formula	symmetry	method	least unscreened plasma energy over polarisations [eV]
orthorhombic Ca<sub>2</sub>PtZn<sub>3</sub>	Fmmm, #69	ML-r²SCAN	4.62
AgGaRh4	P4/mmm	ML-r²SCAN	3.59
tetragonal Zr<sub>2</sub>Mo	I4/mmm, #139	ML-r²SCAN	4.03
monoclinic La<sub>8</sub>Mg<sub>2</sub>Zn<sub>2</sub>CoRh	P2<sub>1</sub>/m, #11	ML-r²SCAN	1.90
monoclinic Ti<sub>2</sub>Nb<sub>10</sub>Al<sub>2</sub>RhAu<sub>4</sub>	Cm, #8	ML-r²SCAN	2.08
orthorhombic Sc<sub>6</sub>Ir<sub>5</sub>	Immm, #71	ML-r²SCAN	3.11
monoclinic La<sub>2</sub>Ag<sub>3</sub>Sn<sub>2</sub>	C2/m, #12	ML-r²SCAN	2.58
orthorhombic In<sub>2</sub>Al	Cmcm, #63	ML-r2SCAN+rVV10	8.65